Machine-learning estimates, not calculations

compound, theory, remark, result
cubic SrTl (100) deposited on cubic CoCr2O4 (100), ML-estimated r²SCAN+rVV10, this method failed a lab check: work of separation, work of interfacial separation 3.11 J/m^2
tetragonal Ca4As2O (001) deposited on orthorhombic Te2SO7 (110), ML-estimated r²SCAN+rVV10, -, work of interfacial separation 1.2 J/m^2
D0a TaNi3 (001) deposited on cubic TmAu (111), ML-estimated r²SCAN+rVV10, -, work of interfacial separation 3.42 J/m^2
P6/mmm LaCu2(10-11) on Pm-3m LaB6(111), ML-estimated r²SCAN+rVV10, -, work of interfacial separation 1.97 J/m^2
cubic ZrC (100) deposited on hexagonal LaCu2 (10-11), ML-estimated r²SCAN+rVV10, -, work of interfacial separation 1.95 J/m^2
tetragonal ZrO2 (101) deposited on trigonal Li2CeP2 (0001), ML-estimated r²SCAN+rVV10, -, work of interfacial separation 0.67 J/m^2
Y(0001) on Ti-ended Ti5Si3(10−11) (Mn5Si3 structure), ML-estimated r²SCAN+rVV10, "this method has passed no lab check, and failed one on pairs that react", work of separation (WoS) 2.84 J/m^2
P63/mmc NbSe2(0001) on P63/mmc PdTe(0001), ML-estimated r²SCAN+rVV10, -, work of interfacial separation 0.96 J/m^2
Zn(0001) on SnO2(101) (rutile structure), ML-estimated r²SCAN+rVV10, this method failed a lab check: a work of adhesion's change between two substrates, work of separation (WoS) 1.35 J/m^2
P21212 Pd7Se4(010) on Pmmn Cu3Al(001), ML-estimated r²SCAN+rVV10, -, work of interfacial separation 2.53 J/m^2
TaN (10-10) (P-6m2) deposited on trigonal Ta2C (10-10), ML-estimated r²SCAN+rVV10, -, work of interfacial separation 3.93 J/m^2
hexagonal Mo2GaC (10-10) deposited on rhombohedral B6As (10-11), ML-estimated r²SCAN+rVV10, this method failed a lab check: work of separation, work of interfacial separation 1.86 J/m^2